Estimates for ideal, clean interfaces

Calculations on a CuZn(110)/CaO(001) (rock salt structure) stack with estimated r2SCAN+rVV10 (remark: this method failed a lab check: a work of adhesion's change between two substrates) yield a work of separation of 0.87 J/m².
With estimated r2SCAN+rVV10, we obtain for Fm-3m ErAs(100) on Pnma IrSi(011) a work of separation of 1.77 J/m².
With estimated r2SCAN+rVV10, we obtain for La(111) on LiTaO3(11−20) (lithium niobate structure) (remark: this method failed a lab check: a work of adhesion's change between two substrates) a work of separation of 1.8 J/m².
With estimated r2SCAN+rVV10, we obtain for Pm-3m ZrIr3(100) on P63/mmc Mg(0001) a work of separation of 4.06 J/m².
With estimated r2SCAN+rVV10, we obtain for hexagonal WS₂(0001) with a cubic LiZnP(110) overlayer a work of separation of 0.34 J/m².
Calculations on tetragonal Ti₅Si₄(001) with a hexagonal YB₂(101̄1) overlayer with estimated r2SCAN+rVV10 yield a work of separation of 3.74 J/m².
Calculations on Pm-3m ZrIr3(100) on P4/mmm MnIr(101) with estimated r2SCAN+rVV10 yield a work of separation of 5.22 J/m².
Calculations on cubic PbS(110) with a rhombohedral Ba₂BiSbO₆(112̄0) overlayer with estimated r2SCAN+rVV10 yield a work of separation of 0.6 J/m².
Calculations on orthorhombic La₃TaO₇(110) with a cubic Si(111) overlayer with estimated r2SCAN+rVV10 yield a work of separation of 1.77 J/m².
Calculations on orthorhombic ZrGe₂(021) with a cubic Fe(110) overlayer with estimated r2SCAN+rVV10 yield a work of separation of 2.91 J/m².
Calculations on hexagonal Ti₃AlC₂(0001) with a hexagonal LaZn₅(101̄0) overlayer with estimated r2SCAN+rVV10 yield a work of separation of 3.46 J/m².
With estimated r2SCAN+rVV10, we obtain for I4/m Nb4N5(100) on Fm-3m CaO(100) (remark: this method failed a lab check: work of separation) a work of separation of 1.12 J/m².
Calculations on orthorhombic SrCO₃(101) with a cubic Rh(100) overlayer with estimated r2SCAN+rVV10 (remark: this method failed a lab check: work of separation) yield a work of separation of 0.81 J/m².
With estimated r2SCAN+rVV10, we obtain for Cmcm ZrTe5(010) on R-3m RbTmS2(0001) (remark: this method failed a lab check: work of separation) a work of separation of 0.35 J/m².
Calculations on Fm-3m Ag(100) on P6/mmm TaB2(10-11) with estimated r2SCAN+rVV10 yield a work of separation of 2.17 J/m².
With estimated r2SCAN+rVV10, we obtain for Cmcm TiSi2(021) on P-6m2 InSe(0001) (remark: this method failed a lab check: work of separation) a work of separation of 0.27 J/m².
Calculations on orthorhombic CuSbS₂(001) with a cubic LaP(100) overlayer with estimated r2SCAN+rVV10 yield a work of separation of 0.86 J/m².
With estimated r2SCAN+rVV10, we obtain for a CuZn(110)/TiO2-terminated BaTiO₃(001) (cubic perovskite structure) stack (remark: this method failed a lab check: a work of adhesion's change between two substrates) a work of separation of 1.1 J/m².
With estimated r2SCAN+rVV10, we obtain for hexagonal Dy(0001) with an orthorhombic W₂C(101) overlayer a work of separation of 4.13 J/m².
Calculations on monoclinic MgWO₄(010) with a trigonal CaMg₂N₂(101̄1) overlayer with estimated r2SCAN+rVV10 yield a work of separation of 0.88 J/m².
Calculations on tetragonal LaOF(101) with a hexagonal MnTe(0001) overlayer with estimated r2SCAN+rVV10 yield a work of separation of 0.51 J/m².
Calculations on tetragonal Zr₂Si(001) with a tetragonal Ti₅Si₄(001) overlayer with estimated r2SCAN+rVV10 yield a work of separation of 3.92 J/m².
Calculations on Pmn21 Ag3AsS4(010) on P-1 Bi4O7(010) with estimated r2SCAN+rVV10 yield a work of separation of 0.38 J/m².
Calculations on orthorhombic Ag₃PS₄(100) with an orthorhombic AuSn₄(110) overlayer with estimated r2SCAN+rVV10 (remark: this method failed a lab check: work of separation) yield a work of separation of 0.78 J/m².